| compound | symmetry | case | functional | remark | result |
|---|---|---|---|---|---|
| cubic Ag₄Li₁₂Na₄SnTe₁₂ | I23 | - | ML-DFT-HSE06 | - | estimated band gap 1.57 eV |
| Ba3Sr4O7 | R-3m | - | ML-DFT-r2SCAN | - | electron effective mass 0.61 electron masses |
| Fm-3m NaI(110) on P21/c NdCuS2(001) | - | - | ML-r2SCAN+rVV10 | this method failed a lab check | work of separation 0.49 J/m² |
| monoclinic Ba₁₄CaIn₂₁N₆ | C2/m | - | ML-DFT-r2SCAN | - | estimated band gap 0.00 eV |
| hexagonal MgS | P6₃/mmc | S-site N (N_S) | an ML model of the study of a defect (r2SCAN, against HSE06's band edges, with one trapped carrier's self-interaction removed) | further charges may be stable | defect's formation energy in mid-gap, under the growth that favours it 1.34 eV |
| Al(001) on LaScO3(001) (orthorhombic perovskite structure) | - | - | ML-r2SCAN+rVV10 with HSE06 band edges | - | electron barrier 1.67 eV |
| tetragonal Fe₄SbSiTi₂ | P4/mmm | - | ML-DFT-r2SCAN | - | shear modulus 116 GPa |
| CaPd3P | P4/nmm | - | ML-PBEsol + SOC | - | phonon-limited resistivity at 300 K 57 μΩ cm |
| MgSnAs2 | I-42d | neutral Mg vacancy, Mg-rich | ML-DFT-r2SCAN | - | formation energy 3.80 eV |
| orthorhombic O₂Ti₂Y₅ | Imma | (110) surface | ML-r2SCAN+rVV10 | - | work function 3.19 eV |
| orthorhombic O₄PbSr₂ | Pbam | (121) surface | ML-DFT-r2SCAN | - | ionization energy 4.63 eV |
| glassy Ge₁₄Se₃₇Te₄₉ | - | - | ML-r2SCAN+rVV10 | a learned potential made the glass | formation energy 0.00 eV/atom |